Estimates from a network trained on simulations for possibly hypothetical materials.

Formula & Space group & Theory & Intensity reflection coefficient at 550 nm [%] \\
\hline
BaNiPdGe2 & I-4m2 & ML-r²SCAN & 45 \\
Ba$_{2}$Ag$_{7}$Zn & P$\bar{4}$m2, no. 115 & ML-r²SCAN & 69 \\
Ca$_{4}$Pt$_{2}$Zn$_{3}$ & C2/m, no. 12 & ML-r²SCAN & 61 \\
Er$_{3}$S$_{4}$ & I$\bar{4}$3d, no. 220 & ML-r²SCAN & 14 \\
Sr$_{3}$Ga$_{4}$Co$_{8}$SiIr & C2/m, no. 12 & ML-r²SCAN & 52 \\
UCo$_{4}$Al & F$\bar{4}$3m, no. 216 & ML-r²SCAN & 58 \\
LaAuZn$_{2}$Al & Imm2, no. 44 & ML-r²SCAN & 55 \\
LaPtInGa$_{2}$ & P4/nmm, no. 129 & ML-r²SCAN & 54 \\
ZrIrAl2 & P4/mmm & ML-r²SCAN & 49 \\
F$_{2}$SbSe & P$\bar{6}$m2, no. 187 & ML-r²SCAN & 22 \\
YAuIn$_{2}$ & Amm2, no. 38 & ML-r²SCAN & 60 \\
Y$_{3}$Rh$_{3}$Mg$_{8}$ & Immm, no. 71 & ML-r²SCAN & 60 \\